compound; theory; remark; electron barrier from the first layer into the second [eV]
junction between AlAsP (P content 12.5%) and Al0.75Ga0.25As0.1875Sb0.8125, coherently strained to (001)-oriented GaSb; ML-HSE06+SOC; this method failed a lab check; 0.66